Estimates for ideal, clean interfaces

We ran ML-r2SCAN+rVV10 on Cr<sub>3</sub>C<sub>2</sub>(001) (Pnma) deposited on SiC(100) (F-43m) (remark: this method failed a lab check: work of separation) and found that its work of separation is 5.37 J/m^2.
We ran ML-r2SCAN+rVV10 on Pm-3m SrHg(110) on Fd-3m La2Hf2O7(110) (remark: this method failed a lab check: work of separation) and found that its work of separation is 0.92 J/m^2.